Machine-learning estimates for materials that may not exist (not first-principles results)

## LiAg$_{2}$BiF$_{6}$ [No. 1]
ML-DFT (r2SCAN) results
m$_{h}$: 7.1 mₑ

## In$_{2}$Rb$_{3}$Br$_{9}$ [No. 167]
ML-r2SCAN+rVV10 results
m$_{h}$: 2.09 mₑ

## SrBeI4 [P21/m]
ML-r2SCAN+rVV10 results
m$_{h}$: 1.48 mₑ

## PuK$_{2}$Cl$_{6}$ [No. 2]
ML-r2SCAN+rVV10 results
m$_{h}$: 7.0 mₑ

## ZrSnW2N6 [C2/c]
ML-r2SCAN+rVV10 results
m$_{h}$: 1.52 mₑ

## Ge4Se3O [Pmn21]
ML-HSE06 with spin-orbit coupling where it matters, averaged at 300 K, over all directions results
average hole effective mass (HSE06): 0.36 mₑ

## BaSnS$_{2}$O$_{8}$ [No. 147]
ML-DFT (r2SCAN) results
m$_{h}$: 3.8 mₑ

## thallous chromate (Tl$_{2}$CrO$_{4}$) [No. 164]
ML-DFT (r2SCAN) results
m$_{h}$: 1.44 mₑ

## ScIn3Se6 [P21/m]
ML-r2SCAN+rVV10 results
m$_{h}$: 0.95 mₑ

## Cd2OS [Cm]
ML-DFT (r2SCAN) results
m$_{h}$: 0.93 mₑ

## Co$_{2}$Pr$_{4}$O$_{9}$ [No. 162]
ML-r2SCAN+rVV10 results
m$_{h}$: 8.4 mₑ

## AlScAg$_{2}$Te$_{4}$ [No. 82]
ML-r2SCAN+rVV10 results
m$_{h}$: 1.25 mₑ

## ReZn$_{2}$Te$_{3}$Se [No. 160]
ML-r2SCAN+rVV10 results
m$_{h}$: 0.61 mₑ

## In$_{3}$Mg$_{7}$ThP$_{3}$N$_{14}$ [No. 2]
ML-DFT (r2SCAN) results
m$_{h}$: 2.29 mₑ

## Cr$_{5}$Ca$_{2}$Ba$_{3}$Se$_{10}$F$_{5}$ [No. 11]
ML-DFT (r2SCAN) results
m$_{h}$: 1.17 mₑ

## scandium(III) carbonate (Sc$_{2}$(CO$_{3}$)$_{3}$) [No. 199]
ML-DFT (r2SCAN) results
m$_{h}$: 13.0 mₑ